According to ML-HSE06 with spin–orbit coupling, the AlAsP (P fraction 0.5)/AlGaP (Al fraction 0.3125) heterojunction, pseudomorphic on GaP(110) (remark: this method failed a lab check) has a valence band step from the second layer to the first layer of 0.03 eV.
According to ML-HSE06 with spin–orbit coupling, the InGaAs (In fraction 0.4375)/InGaAs (In fraction 0.9375) heterojunction, pseudomorphic on InAs0.5P0.5(001) (remark: this method failed a lab check) has a valence band step from the second layer to the first layer of 0.05 eV.